Throughout this document, values are a machine-learned model's estimates of what the named functional would produce, not calculations or measurements. Some random noise has been added.

Q: What is the surrogate r2SCAN+rVV10 separation energy per unit area (after relaxation, impurity kept on the side that minimizes the energy) for the Zn(0001)/C-ended tungsten carbide-type WC(0001) interface after the addition of 13.7 atoms/nm² of Cr (remark: this method has passed no lab check, and failed one on pairs that react)? A: 2.69 J/m2.
Surrogate r2SCAN | the interface between Ni(001) and TiN(001) (rock salt structure) containing a sheet density of 8.7e14 F atoms per cm² (remark: not checked against measurements) | relaxed separation work (lower of the values for leaving the impurity on the film or on the substrate) | about 0.48 J/m²
Density functional theory with surrogate r2SCAN puts the relaxed separation work (lower of the values for leaving the impurity on the film or on the substrate) for an overlayer of Ag(111) on Ti-ended Mn5Si3-type Ti5Si3(10-11) with 6.6 atoms/nm² of S at the buried interface (remark: not checked against measurements) at 0.61 J/m².
Within surrogate r2SCAN+rVV10, the relaxed film-substrate work of separation for the Zn(0001)/rutile-type SiO2(100) interface with Al at a coverage of 0.50 ML (remark: this method failed a lab check: a work of adhesion's change between two substrates) comes to about 0.5 J/m2.
With exchange and correlation described by surrogate r2SCAN, the impurity-modified work of separation for Cu(111)/MoO2(010) (tugarinovite structure) with 2.5 Mg atoms per square nanometre between film and substrate (remark: not checked against measurements) is about 0.9 J/m².
What does surrogate r2SCAN give for the relaxed work of separation (cost per unit area of detaching the film, with the impurity on the more favourable face) of rock salt-type ZrC(110) covered first with Cl at 8.0 atoms per nm² and then with Mo(110) (remark: not checked against measurements)? about 0.8 J/m2.
For the Ag(001)-on-PdCoO2(01-12) (delafossite structure) interface carrying 8.1 atoms/nm² of Mg (remark: this method has passed no lab check, and failed one on pairs that react), the surrogate r2SCAN+rVV10 work of adhesion (energy per area to part the interface into relaxed surfaces, leaving the impurity where the energy is lower) is 2.0 J/m².
If surrogate r2SCAN is used for the CuAu(101)/TaN(110) (rock salt structure) interface with 0.42 ML of Cl (remark: not checked against measurements), the resulting interfacial work of separation (both surfaces relaxed, impurity retained by the one that binds it more strongly) is about 0.0 J/m².
Within the surrogate r2SCAN approximation, the work of separation for Mo(110) on Mo2N(001) (anti-anatase structure) with C at a coverage of 3/4 ML where the two meet (remark: not checked against measurements) takes the value 2.41 J/m2.
According to surrogate r2SCAN, the work of separation for the W(110)/rock salt-type TaN(001) boundary decorated with 0.14 ML of N (remark: not checked against measurements) equals about 3.4 J/m².
For the relaxed film-substrate work of separation of a layer of Pd(001) on a substrate of CdF2(111) (fluorite structure) with S at an areal density of 12.8 nm^-2 sandwiched between them (remark: not checked against measurements), surrogate r2SCAN yields 0.1 J/m2.
In surrogate r2SCAN, the relaxed separation work associated with Cu(111) bonded to N-ended tungsten carbide-type TaN(10-12) with 0.40 ML of Cl in between (remark: not checked against measurements) is 0.1 J/m2.
The surrogate r2SCAN+rVV10 prediction for the impurity-modified work of separation of the Cu(001)/aluminium diboride-type ScB2(10-11) junction incorporating N at a dose of 7.2e14 cm^-2 (remark: this method has passed no lab check, and failed one on pairs that react) is 1.9 J/m2.
For Pd(111) on IrO2(101) (rutile structure) with H at 7.1 atoms per nm² where the two meet (remark: this method has passed no lab check, and failed one on pairs that react), the work of separation (relaxed separated slabs minus the joined interface, per unit area, with the impurity on its preferred side) at the surrogate r2SCAN+rVV10 level of theory is 1.7 J/m².
For the Sn(100)/CoSi2(111) (fluorite structure) boundary decorated with 9.0e14 atoms/cm² of F (remark: not checked against measurements), surrogate r2SCAN gives the work of adhesion (energy per area to part the interface into relaxed surfaces, leaving the impurity where the energy is lower) as 0.1 J/m².
